Machine-learning estimates, not calculations

formula & functional & remark & work of separation [J/m²] \\
\hline
Fm-3m Yb(111) on Pm-3n Nb3Te(111) & estimated r²SCAN+rVV10 & - & 2.22 \\
ZrRh$_3$(100)/SrGa$_4$(101) interface & estimated r²SCAN+rVV10 & - & 3.89 \\
Pnma PdGe(011) on I4/mmm HfH2(101) & estimated r²SCAN+rVV10 & - & 2.18 \\
tetragonal PbTiO$_3$(100)/InGaZnO$_4$(11$\bar{2}$0) interface & estimated r²SCAN+rVV10 & - & 1.88 \\
MoN(10$\bar{1}$0)/cubic PbTiO$_3$(100) interface & estimated r²SCAN+rVV10 & this method failed a lab check: work of separation & 2.32 \\
VIr$_3$(111)/Os(10$\bar{1}$1) interface & estimated r²SCAN+rVV10 & - & 5.85 \\
KZnF$_3$(100)/InAs(100) interface & estimated r²SCAN+rVV10 & - & 0.73 \\
CuPN$_2$(101)/MgSe(100) interface & estimated r²SCAN+rVV10 & - & 1.16 \\
Al(100)/KF(100) interface & estimated r²SCAN+rVV10 & this method failed a lab check: work of separation & 0.35 \\
BiFeO$_3$(11$\bar{2}$0)/SrF$_2$(110) interface & estimated r²SCAN+rVV10 & - & 1.02 \\
Pnma TcP3(100) on Pca21 HfO2(100) & estimated r²SCAN+rVV10 & - & 0.81 \\
BaMoO$_3$(100)/CuCl(110) interface & estimated r²SCAN+rVV10 & this method failed a lab check: work of separation & 0.84 \\
Pm-3m Ni3Si(111) on P63/mmc Mg(0001) & estimated r²SCAN+rVV10 & - & 2.64 \\
C2/m TaSb2(001) on P63/mmc Nb4AlC3(0001) & estimated r²SCAN+rVV10 & - & 3.78 \\
Ir$_2$Si(001)/Ba$_5$Ta$_4$O$_{15}$(0001) interface & estimated r²SCAN+rVV10 & this method failed a lab check: work of separation & 0.73 \\
Mo$_3$Ga(110)/HfTe$_3$(001) interface & estimated r²SCAN+rVV10 & - & 2.32 \\
LuIr$_2$(110)/ErMg(110) interface & estimated r²SCAN+rVV10 & - & 3.97 \\
Pt$_2$B(10$\bar{1}$0)/MnPd(110) interface & estimated r²SCAN+rVV10 & - & 3.34 \\
TiAl(001)/CsPbF$_3$(100) interface & estimated r²SCAN+rVV10 & this method failed a lab check: work of separation & 1.95 \\
Pt$_2$Si$_3$(0001)/ZrSe$_2$(0001) interface & estimated r²SCAN+rVV10 & this method failed a lab check: work of separation & 1.29 \\
GeS(100)/CaTiSiO$_5$(100) interface & estimated r²SCAN+rVV10 & - & 0.47 \\
RuAl(110)/MnBi(10$\bar{1}$0) interface & estimated r²SCAN+rVV10 & - & 2.44 \\
ZrSi$_2$(021)/ilmenite-type CaSnO$_3$(10$\bar{1}$4) interface & estimated r²SCAN+rVV10 & this method failed a lab check: work of separation & 1.74 \\
orthorhombic BaTiO$_3$(100)/PdS$_2$(001) interface & estimated r²SCAN+rVV10 & - & 0.7 \\
I4/mmm NbGa3(101) on Ima2 Ca2Al2O5(010) & estimated r²SCAN+rVV10 & this method failed a lab check: work of separation & 1.37 \\
BeAl$_2$O$_4$(010)/BaF$_2$(110) interface & estimated r²SCAN+rVV10 & - & 1.18 \\
Ti(10$\bar{1}$0)/In$_2$Ge$_2$O$_7$(110) interface & estimated r²SCAN+rVV10 & this method failed a lab check: work of separation & 4.45 \\
Ti$_3$AlC(110)/RbLuSe$_2$(10$\bar{1}$4) interface & estimated r²SCAN+rVV10 & this method failed a lab check: work of separation & 1.65 \\
WTe$_2$(001)/CuTe(001) interface & estimated r²SCAN+rVV10 & - & 0.27 \\
Co$_2$MnSn(111)/CaAgAs(10$\bar{1}$0) interface & estimated r²SCAN+rVV10 & this method failed a lab check: work of separation & 3 \\
NiAl(110) on TiSi2(001) (C49 structure) & estimated r²SCAN+rVV10 & this method has passed no lab check, and failed one on pairs that react & 2.85 \\
In(110)/BP(100) interface & estimated r²SCAN+rVV10 & this method failed a lab check: work of separation & 1.98 \\